Surrogate-model predictions

Calculations on Ta on interstitial sites with charge 0 in SiC in F-43m (3C) with ML-r2SCAN yield a migration barrier of 1.74 eV.